At the ML-DFT (r2SCAN) level, the Mg5Ta2Be2Pt2Rh4(01-15) surface (R3m, no. 160) shows a work function of 4.04 eV.